Machine-learning estimates, not calculations

{"formula": "zircon-type hafnium orthosilicate", "sg": "I4_1/amd, #141", "case": "diffusion of the As_O-V_O complex, 3+ charge state", "xc": "ML-DFT-HSE06", "migration barrier [eV]": 2.91}
{"formula": "3C-silicon carbide", "sg": "F-43m, #216", "case": "interstitial Bi diffusion, 1+ charge state", "xc": "estimated DFT-r2SCAN", "migration barrier [eV]": 2.21}
{"formula": "polar orthorhombic hafnium dioxide", "sg": "Pca2_1, #29", "case": "interstitial P diffusion, 3+ charge state", "xc": "ML-estimated DFT-HSE06", "migration barrier [eV]": 1.46}
{"formula": "GeO2", "sg": "P3121", "case": "Bi migration by the interstitial mechanism, α-quartz, charge +3", "xc": "surrogate DFT-HSE06", "migration barrier [eV]": 0.83}
{"formula": "zinc-blende gallium antimonide", "sg": "F-43m, #216", "case": "interstitial Zr diffusion, 4+ charge state", "xc": "ML-predicted DFT-r2SCAN", "migration barrier [eV]": 1.68}
{"formula": "diamond-cubic carbon", "sg": "Fd-3m, #227", "case": "interstitial Fe diffusion, neutral charge state", "xc": "estimated DFT-r2SCAN", "migration barrier [eV]": 1.43}
{"formula": "rhombohedral yttrium oxyfluoride", "sg": "R-3m, #166", "case": "interstitial Si diffusion, neutral charge state", "xc": "ML-estimated DFT-r2SCAN", "migration barrier [eV]": 1.46}
{"formula": "β-gallia", "sg": "C2/m, #12", "case": "interstitial Pd diffusion, neutral charge state", "xc": "ML-estimated DFT-HSE06", "migration barrier [eV]": 0.31}
{"formula": "zinc-blende boron nitride", "sg": "F-43m, #216", "case": "interstitial Br diffusion, 1+ charge state", "xc": "ML-estimated DFT-HSE06", "migration barrier [eV]": 2.78}
{"formula": "wurtzite aluminum nitride", "sg": "P6_3mc, #186", "case": "interstitial Ru diffusion, neutral charge state", "xc": "surrogate DFT-r2SCAN", "migration barrier [eV]": 1.41}
{"formula": "garnet Y3Al5O12", "sg": "Ia-3d, #230", "case": "interstitial Cr diffusion, 3+ charge state", "xc": "ML-estimated DFT-r2SCAN", "migration barrier [eV]": 1.14}
{"formula": "zinc-blende gallium(III) phosphide", "sg": "F-43m, #216", "case": "interstitial Au diffusion, 1+ charge state", "xc": "ML-predicted DFT-r2SCAN", "migration barrier [eV]": 0.55}
{"formula": "ordered zinc-blende SiGe", "sg": "F-43m, #216", "case": "interstitial Mn diffusion, 1- charge state", "xc": "ML-estimated DFT-r2SCAN", "migration barrier [eV]": 0.72}
{"formula": "ordered ferroelectric HZO", "sg": "Pc, #7", "case": "interstitial Si diffusion, neutral charge state", "xc": "ML-predicted DFT-r2SCAN", "migration barrier [eV]": 1.24}
{"formula": "rock-salt titanium monocarbide", "sg": "Fm-3m, #225", "case": "diffusion of the Ag_C-V_C complex", "xc": "ML-predicted DFT-r2SCAN", "migration barrier [eV]": 4.7}
{"formula": "tetragonal zirconium oxide", "sg": "P4_2/nmc, #137", "case": "interstitial As diffusion, 1- charge state", "xc": "ML-DFT-r2SCAN", "migration barrier [eV]": 0.87}
{"formula": "orthorhombic yttrium trifluoride", "sg": "Pnma, #62", "case": "interstitial Zr diffusion, 2+ charge state", "xc": "ML-predicted DFT-r2SCAN", "migration barrier [eV]": 1.7}
{"formula": "zinc-blende gallium(III) arsenide", "sg": "F-43m, #216", "case": "diffusion of the Ba_Ga-V_Ga complex, 4- charge state", "xc": "surrogate DFT-r2SCAN", "migration barrier [eV]": 2.37}
{"formula": "fluorite-type calcium fluoride", "sg": "Fm-3m, #225", "case": "diffusion of the Sc_Ca-V_Ca complex, 1- charge state", "xc": "ML-estimated DFT-r2SCAN", "migration barrier [eV]": 2.2}
{"formula": "zinc-blende ZnSe", "sg": "F-43m, #216", "case": "interstitial Be diffusion, 2+ charge state", "xc": "ML-predicted DFT-HSE06", "migration barrier [eV]": 0.73}
{"formula": "fcc nickel", "sg": "Fm-3m, #225", "case": "diffusion of the Li_Ni-V_Ni complex", "xc": "ML-predicted DFT-r2SCAN", "migration barrier [eV]": 1.09}
{"formula": "SnO2", "sg": "P42/mnm", "case": "Lu migration by the vacancy mechanism, rutile, on Sn's site, paired with a vacancy of Sn, charge -5", "xc": "surrogate DFT-r2SCAN", "migration barrier [eV]": 3.01}
{"formula": "LiTaO3", "sg": "R3c", "case": "Fe migration by the interstitial mechanism, rhombohedral, charge 0", "xc": "ML-estimated DFT-r2SCAN", "migration barrier [eV]": 0.76}
{"formula": "TiO2", "sg": "P42/mnm", "case": "P migration by the vacancy mechanism, rutile, on O's site, paired with a vacancy of O, charge +1", "xc": "ML-estimated DFT-r2SCAN", "migration barrier [eV]": 1.69}